Neural-network predictions for possibly hypothetical materials.

When an isolated Mg solute atom in W is calculated with ML-r2SCAN meta-GGA, the solution energy relative to the elemental solute is 1.34 eV.

When an isolated Co solute atom in Ir (space group Fm-3m, #225) is calculated with ML-r2SCAN meta-GGA, the solution energy relative to the elemental solute is 0.12 eV.

We ran ML-r2SCAN meta-GGA on an isolated Bi solute atom in Al and found that its solution energy relative to the elemental solute is 1.92 eV.